Surrogate-model predictions

| Formula | Case | Theory | Binding energy (positive if they attract) (C_O(-2) + Cr_i(+1) → C_O–Cr_i(-1)) [eV] |
|---|---|---|---|
| m-HfO2 | pair made of a C-on-O substitution and an interstitial Cr atom | ML-HSE | 1.63 |